Neural-network predictions for known or invented materials:

## Ag3Ga(PO4)2 (Cc)
ML-r2SCAN meta-GGA results
shear modulus: 23.3 GPa

## La₄Pt₃Si (Pmm2, orthorhombic)
ML-r2SCAN+rVV10 results
shear modulus: 21.8 GPa

## Al₅Ga₆Fe₉Si₁₅Au₅ (P4/mmm, tetragonal)
ML-r2SCAN meta-GGA results
shear modulus: 75 GPa

## FrBa2SnHgAs3 (P-1)
ML-r2SCAN+rVV10 results
shear modulus: 13.7 GPa